Rough figures, taken from calculations and perturbed at random

Crystal, Symmetry, Case, Theory, Remark, Result
α-Al2O3, -, H at an interstitial site adjacent to a single Hf atom replacing Al, approximate HSE06, -, ε(+2/0) referenced to the valence band edge 4.45 eV
4H-SiC, P63mc, silicon at a carbon site paired with a carbon vacancy, approximate HSE06, Si_C–v_C can rearrange into a lower defect, transition level above valence band (0/-1) 3.17 eV
m-HfO2, -, substitutional Sn on the Hf site immediately neighbouring one W atom in place of a host Hf atom, approximate HSE06, -, "+1/0 level, VBM-referenced 3.57 eV"
monoclinic Ga2O3, -, Be on Ga's site next to Mg on Ga's site, approximate HSE06, -, ε(0/-1) − E_V 1.27 eV